Estimates, from a fitted model

For each compound: ML-estimated formation enthalpy [eV/atom]; ML-estimated bulk modulus [GPa]; ML-estimated Debye temperature Θ_D [K]; ML-estimated volume per atom [Å³ per atom]
LuSc3B4O12 = -3.36, 166, 596, 10.58
K3RbSrTm3F15 = -3.92, 45.3, 284, 16.04
Tl2CoBr4 = -0.83, 15.4, 114, 31.7
Zr0.02Hf0.98C0.967 = -1.09, 243, 569, 12.78
Cs3H7Ir = -0.35, 14.8, 141, 20.4
Bi2Li = -0.26, 37.8, 125, 26.6
Gd0.95Y0.05CoO2.968 = -2.61, 187, 483, 10.57
europium oxyfluoride = -3.81, 132, 358, 13.79